{"formula": "FeGeB", "sg": "P4mm, no. 99", "xc": "ML-r²SCAN, from the Fermi surface", "average plasma frequency ωp [eV]": 3.45}
{"formula": "monolayer WSSe (S side down) on Sb(0001)", "xc": "ML-r²SCAN+rVV10", "unrelaxed work of separation W_sep [J m-2]": 0.25}
{"formula": "SiAs2", "sg": "Pnma, no. 62", "case": "As-on-Si antisite (AsSi)", "xc": "ML-HSE06", "remark": "further charges may be stable", "(+/0) donor level above the valence band [eV]": 0.83}
{"formula": "non-crystalline Te80Se11Zn9", "xc": "ML-r²SCAN+rVV10", "remark": "a learned potential made the glass", "energy of formation ΔEf [eV per atom]": 0.02}
{"formula": "Pb2Pd9Sc9Ba4", "sg": "Amm2, no. 38", "xc": "ML-r2SCAN", "modulus of elasticity in shear [GPa]": 18.9}
{"formula": "Sr8P5H", "sg": "I-4", "xc": "ML-r²SCAN+rVV10", "predicted VBM–CBM gap [eV]": 1.81}
{"formula": "HfRh3/Ga2AsP(110) contact", "xc": "ML-r²SCAN with HSE06 band edges", "remark": "this method failed a lab check", "n-type Schottky barrier height [eV]": 1.02}
{"formula": "LiCsTe", "sg": "C2/m, no. 12", "xc": "ML-r²SCAN+rVV10", "predicted VBM–CBM gap [eV]": 2.64}
{"formula": "La2O2S", "sg": "P-3m1", "xc": "ML-r2SCAN", "E_f [eV per atom]": -3.46}
{"formula": "LiHgPuO5", "sg": "C2/c", "xc": "ML-r2SCAN", "conduction-band effective mass [m0]": 3.2}
{"formula": "yellow TlI(010) deposited on cubic Ba2MgWO6(100), fit 3", "xc": "ML-r²SCAN+rVV10 with HSE06 band edges", "valence band offset (film relative to the substrate) [eV]": 1.99}
{"formula": "CH5B9Cl5Cs", "sg": "P4/nmm, no. 129", "xc": "ML-r²SCAN+rVV10", "remark": "without LO-TO splitting", "maximum zone-center phonon frequency (no LO-TO splitting) [cm^-1]": 2872}
{"formula": "wurtzite-derived Mg2PN3(100) deposited on rhombohedral MgAl2Se4(0001)", "xc": "ML-r²SCAN+rVV10 with HSE06 band edges", "valence band offset (film relative to the substrate) [eV]": 0.87}
{"formula": "PtLa", "sg": "R-3m, no. 166", "case": "(0001)-oriented surface", "xc": "ML-r²SCAN+rVV10", "work function Φ [eV]": 2.76}
{"formula": "Na2KGaF6", "sg": "P21/c", "xc": "ML-HSE06", "ε_inf": 1.89}
{"formula": "tetragonal BaSrTi2O6(100) [perovskite (110)] deposited on monoclinic BiO2(100)", "xc": "ML-r²SCAN+rVV10 with HSE06 band edges", "valence band offset (film relative to the substrate) [eV]": -0.20}
{"formula": "orthorhombic PtF4(110) deposited on rhombohedral KNdS2(10-14)", "xc": "ML-r²SCAN+rVV10 with HSE06 band edges", "remark": "4f levels left out", "valence band offset (film relative to the substrate) [eV]": -1.39}
{"formula": "Na5La4Si4O16F", "sg": "I-4", "case": "La vacancy, in the growth that favours it most", "xc": "ML-r²SCAN with HSE06 band edges", "remark": "further charges may be stable", "energy of defect formation with the Fermi level at the gap centre [eV]": 1.17}
{"formula": "SrTiB2O6", "sg": "R-3, no. 148", "xc": "ML-r2SCAN", "high-frequency dielectric constant ε∞ (r2SCAN)": 3.70}
{"formula": "W2SnBeO8", "sg": "P2/c, no. 13", "case": "(110)-oriented surface", "xc": "ML-r2SCAN", "E_vac − E_VBM [eV]": 6.78}
{"formula": "CoAg5F8", "sg": "Cmmm, no. 65", "xc": "ML-r²SCAN+U", "predicted VBM–CBM gap [eV]": 0.44}
{"formula": "Ti2Ni5", "sg": "C2/c", "case": "(201) surface", "xc": "ML-RPBE", "ΔE_H (RPBE) [eV]": -0.64}
{"formula": "Ga2SiS", "sg": "I-42d", "case": "Fe on Si's site, in the growth that favours it most", "xc": "ML-r²SCAN with HSE06 band edges", "remark": "further charges may be stable", "energy of defect formation with the Fermi level at the gap centre [eV]": 1.84}
{"formula": "Cu6GeWSe8", "sg": "P63mc, no. 186", "case": "Ge hopping between interstitial positions, ion charge: 1, path: the easiest", "xc": "ML-HSE06 on a learned potential's paths", "activation barrier for hopping [eV]": 0.54}
{"formula": "Td-WTe2/1L BiOBr", "xc": "ML-r²SCAN+rVV10 with HSE06 band edges", "remark": "this method failed a lab check", "n-type Schottky barrier height [eV]": -0.16}
{"formula": "(SO2)8Cu(AsF6)7F6", "sg": "Cmmm", "xc": "ML-HSE06+D3", "predicted VBM–CBM gap [eV]": 3.50}
{"formula": "GaFeLa3S7", "sg": "P-3, no. 147", "xc": "ML-r2SCAN", "remark": "without LO-TO splitting", "maximum zone-center phonon frequency (no LO-TO splitting) [cm^-1]": 375}
{"formula": "non-crystalline Hf33S23Se23As21", "xc": "ML-r2SCAN", "remark": "a learned potential made the glass", "total dielectric constant (electronic + ionic)": 18.2}
{"formula": "amorphous Ge77Si23 oxynitride with 75% N", "xc": "ML-r²SCAN with HSE06's shift", "remark": "a learned potential made the glass; this method failed a lab check", "predicted optical band gap (Tauc) [eV]": 3.38}
{"formula": "NbC(001) (rock salt type) covered by Rh(111)", "xc": "ML-r²SCAN+rVV10", "remark": "this method failed a lab check", "reversible work per unit area to separate the interface into two free surfaces [J m-2]": 3.66}
{"formula": "amorphous Bi89Zr11 oxide", "xc": "ML-r²SCAN+rVV10", "remark": "a learned potential made the glass", "modulus of elasticity [GPa]": 45.6}
{"formula": "VMgAgO4", "sg": "Pnma, no. 62", "case": "Ca-on-Ag substitution (Ca_Ag)", "xc": "ML-r²SCAN with HSE06 band edges", "remark": "further charges may be stable", "(+/0) donor level above the valence band [eV]": 2.85}